Hg₄Cu₃Sb₈ in P4̄2m, (001) slab | ML-DFT (r2SCAN) | surface energy σ 0.28 J m-2